Mn$_4$GeP (Pnma) was studied in ML-DFT (r2SCAN), where its intrinsic resistivity at 300 K equals 73 μΩ cm.
Within ML-DFT (r2SCAN), Er$_6$Sc$_{16}$Al$_7$ (Fm$\bar{3}$m) is found to have an intrinsic resistivity at 300 K of 192 μΩ cm.
YCu$_9$Au$_4$ (I4/mcm) was studied in ML-DFT-PBEsol, where its intrinsic resistivity at 300 K equals 12 μΩ cm.
Within ML-PBEsol+SOC, LaFe$_2$Co$_4$ (P$\bar{3}$m1) is found to have an intrinsic resistivity at 300 K of 27 μΩ cm.
Fe$_{11}$La$_5$ (Pm$\bar{3}$m) was studied in ML-DFT-PBEsol, where its intrinsic resistivity at 300 K equals 94 μΩ cm.
Ba$_3$Sc$_2$Cr$_2$As$_2$O$_5$ (I4/mmm) was studied in ML-DFT-PBEsol, where its intrinsic resistivity at 300 K equals 92 μΩ cm.
Ba$_3$Rh$_7$C$_2$ (R$\bar{3}$m) was studied in ML-DFT-PBEsol, where its intrinsic resistivity at 300 K equals 50 μΩ cm.
Within ML-DFT (r2SCAN), Al$_3$Te$_2$Pt$_7$W (I$\bar{4}$) is found to have an intrinsic resistivity at 300 K of 53 μΩ cm.
Ca$_6$Ga$_2$Al (Immm) was studied in ML-DFT (r2SCAN), where its intrinsic resistivity at 300 K equals 87 μΩ cm.
Within ML-DFT (r2SCAN), Mg$_5$Ga$_2$ (Ibam) is found to have an intrinsic resistivity at 300 K of 18 μΩ cm.
Ca$_5$Si$_5$Ru$_{10}$C$_3$N$_2$ (P$\bar{4}$) was studied in ML-DFT (r2SCAN), where its intrinsic resistivity at 300 K equals 72 μΩ cm.
Within ML-DFT (r2SCAN), Ta$_5$S$_2$ (I4/mmm) is found to have an intrinsic resistivity at 300 K of 50 μΩ cm.